Values estimated by a neural network for materials that may not exist (not first-principles results):

ML-r2SCAN+rVV10 gives 50Ga2O3–36.1HfO2–13.9Al2O3 glass (mol%) (remark: a learned potential made the glass) a density of 6.00 g/cm³.
ML-r2SCAN+rVV10 gives amorphous Ag57Ge15Te21Se7 (remark: a learned potential made the glass) a density of 7.75 g/cm³.
ML-r2SCAN+rVV10 gives 66.1Ta2O5–17.4B2O3–16.5GeO2 glass (mol%) (remark: a learned potential made the glass) a density of 6.41 g/cm³.
ML-r2SCAN+rVV10 predicts that Zr0.91Y0.09O1.35N0.403 glass (remark: a learned potential made the glass) has a density of 5.52 g/cm³.